Estimates, from a fitted model

ML-estimated Young modulus [GPa]
Ag2MoSeO6 is 38.3
tetragonal SmPOsS [P4/nmm, No. 129] is 164
Ca5CuO6 is 175
Cr3N2 is 372
PV2 [Fd-3m] is 278
Zr2SnN [P63/mmc] is 188
Au0.92Co0.08 is 88
HfZrTaTiNbN5 is 418
KBiSeO is 49.3
AlPBr is 32.4
Fe3.03Ge0.97N0.95 is 231
EuPt is 80
Ba14Si19 is 48.9
Mn0.1Zr0.9O0.73 is 223
Ba0.97Sr0.03Si is 52
HoRh2Cu2C is 149
Ta0.54Fe0.333Ru0.037Al0.09 is 260
EuB3 is 206
NbTiCr is 140
Er2Tm2Lu2Si6O21 is 181
In3TcO8 is 154
NiB2Ru2 is 312
In3SbP9 is 71
Ba(AgSi)2 is 107